Task: estimate the ML model of a learned potential result for a-Si0.37Ta0.33Al0.25Y0.05O1.54N0.32.
Answer: volumetric mass density 4.6 g/cm^3

Task: estimate the ML model of a learned potential result for a-Se41Te37Ge14Si8.
Answer: volumetric mass density 4.4 g/cm^3

Q: What does an ML model of a learned potential give for a-Se54Ge37Si9?
A: The volumetric mass density is 4.3 g/cm^3.

Q: What does an ML model of a learned potential give for a-TeO1.53N0.31?
A: The volumetric mass density is 4.7 g/cm^3.